A fitted model's guesses for known or invented materials (not calculations)

With ML-r²SCAN+rVV10, quasi-harmonic to first order, we obtain for HfSc2S5 in Cmcm a mean linear thermal expansion at 300 K by r2SCAN of 7.7 10⁻⁶/K.
Calculations on CsSn in P63/mmc with ML-optB86b-vdW yield an estimated band gap of 0.48 eV.